Q: What does ML-DFT (r2SCAN) give for amorphous Si84Sr16 oxynitride with 12% N (remark: a learned potential made the glass)?
A: The per-atom formation energy is -2.7 eV per atom.

Task: estimate the ML-DFT (r2SCAN) result for amorphous SiO2/HfO2 with an oxide layer of 75% Ca and 25% Bi (remark: a learned potential made the glass; this method failed a lab check; the HfO2 is largely crystalline).
Answer: threshold-voltage change (ΔVTH) -0.92 V

Task: estimate the ML-DFT (r2SCAN) result for Sc2Ru3Ga2 in C2/m.
Answer: plasma frequency 2.7 eV

Task: estimate the ML-DFT (r2SCAN) result for La4TiAl5 in P4/mmm.
Answer: plasma frequency 2.7 eV

Q: What does ML-r2SCAN+rVV10 give for a film of Fm-3m ThGe(100) on P4/nmm Bi2OS2(001) (remark: this method failed a lab check)?
A: The W_sep is 1.1 J m⁻².

Task: estimate the ML-DFT (r2SCAN) result for K2Cs2Sb2O7 in P-3m1.
Answer: hole effective mass 8 m_0

Q: What does ML-DFT (r2SCAN) give for V4Mo2Ga3C3 in C2/c?
A: The average linear thermal expansivity at room temperature is 8 ppm/K.

Task: estimate the ML-r2SCAN+rVV10 with HSE06 band edges result for I-42m Ag2ZnSnS4(001) on Pbcn Rh2O3(001).
Answer: VBO (film − the substrate) 0.5 eV

Q: What does ML-r2SCAN+rVV10 give for a-Si-Al-B-O-N (cation ratio Si:Al:B = 52:40:8, N/(N+O) = 0.9) (remark: a learned potential made the glass)?
A: The elastic modulus is 235 GPa.

Q: What does ML-r2SCAN+rVV10 with HSE06 band edges give for Fddd SrN6(113) on Cmcm DyCl3(001) (remark: 4f levels left out)?
A: The VBO (film − the substrate) is 1.3 eV.

Task: estimate the ML-DFT (r2SCAN) result for Ta3NbV2P2O20 in R3.
Answer: ΔHf -2.7 eV per atom

Task: estimate the ML-DFT-PBEsol result for a (221)-oriented surface of PtB6 in Pm-3m.
Answer: E_vac − EF 5.1 eV